Rough figures, taken from calculations and perturbed at random.

Modelling migration of the Ta_Mo–V_Mo pair in bcc molybdenum with approximate r2SCAN, one finds that the diffusion activation energy Q is 4.84 eV.
In the case of the B-on-Si defect in atomic layer 3 (site 1, next to 4 Si atoms) of the Si/amorphous Ti₀.₅₀Si₀.₅₀ junction, sample 5, the energy of segregation from the bulk from approximate r2SCAN (Ansatz, on VASP's structure) is -1.1 eV.
In approximate HSE06, the E_b (E_F at midgap, energy released on pairing) associated with the vacancy-silicon pair (V_As–Si_In) in CuAu-I ordered InGaAs₂ (ordered alloy phase) is -0.45 eV.
The E_b (neutral pair from neutral constituents, energy released on pairing) for the chlorine-chlorine pair (Cl_S–Cl_S) in zinc-blende ZnS (#216) (remark: the host may rearrange around Cl_S–Cl_S(0)), according to approximate HSE06, is about 0.69 eV.
Note on migration of the Al_Y–V_Y pair in bixbyite yttrium sesquioxide (q = -3): highest solute-jump saddle-point energy E_sp with approximate r2SCAN is about 1.4 eV.
Based on approximate HSE06, the E_b (neutral pair from neutral constituents, energy released on pairing) for the hydrogen-magnesium pair (Hᵢ–Mg_C) in cubic carbon (#227) is estimated at 4.01 eV.
With the approximate r2SCAN+rVV10 functional, the interface separation energy for a PbS(111)/YOF(0001) stack works out to 0.59 J m-2.
In the case of a MoₓW₁₋ₓSe₂ (x = 0.75)/MoSSe heterobilayer, the band offset CBM(Mo₀.₇₅W₀.₂₅Se₂) − CBM(MoSSe) from approximate r2SCAN+rVV10 with HSE06 band edges is about -0.51 eV.
We report the approximate r2SCAN minimum energy found with respect to the nearest pair for charge 0 and defect–defect distance 4.77 Å for the indium-fluorine pair (In_Hf–F_O) in monoclinic hafnium(IV) oxide as about 0.37 eV.
Turning to P in place of As at the interface of Al0.25Ga0.75As on GaAs(001) (0.78×10¹⁴ per cm²), the approximate r2SCAN dopant energy at the interface relative to that in bulk Al₀.₂₅Ga₀.₇₅As amounts to about 0.00 eV.
In the case of a Σ27(115) grain boundary in Rh with P in hole 1, the per-defect segregation energy from approximate r2SCAN (VASP, on a learned potential's structure, cutoff ev: 450, mesh ang: 32, semicore: True) is about -2.13 eV.
We report the approximate dielectric-dependent hybrid+SOC band offset CBM(AgTa₀.₅Nb₀.₅O₃) − CBM(LaGa₀.₅Sc₀.₅O₃) for the LaGaₓSc₁₋ₓO₃ (x = 0.5)/AgTaₓNb₁₋ₓO₃ (x = 0.5) heterojunction, pseudomorphic on LaGa₀.₅Sc₀.₅O₃(001) (remark: this method failed a lab check: barrier for electrons) as -3.1 eV.
For vanadium diffusing interstitially in rock-salt magnesium monoxide (q = +2, unpaired electrons: 3) (remark: In r2SCAN a form with the displaced host atom further from the guest, or the host further rearranged, lies up to 0.2 eV below the lowest compact form), the migration barrier for 3D percolation at the approximate HSE06 level of theory is about 1.78 eV.
The entry for the hydrogen-magnesium pair (Hᵢ–Mg_Al) in rhombohedral perovskite lanthanum aluminium oxide records the approximate HSE06 metastable charge-state transition level (-/2-) under the CBM as 2.64 eV.
The band offset CBM(LaGaO₃) − CBM(ZnTe) for a LaGaO₃(001)/ZnTe(110) junction, according to approximate r2SCAN+rVV10 with HSE06 band edges, is 0.65 eV.
With exchange and correlation described by approximate HSE06, the metastable charge-state transition level (-/2-) under the CBM for the gallium-arsenic pair (Ga_As–As_Ga) in ZB gallium monoarsenide is about 0.2 eV.
For reference, the approximate r2SCAN (VASP, on a learned potential's structure, cutoff ev: 450, grain ang: 10.5, mesh ang: 32, relaxed ang: 7.5, semicore: True) per-defect segregation energy for a Σ5(210) GB in Mo with S substituted at the compressed site is about -2.67 eV.
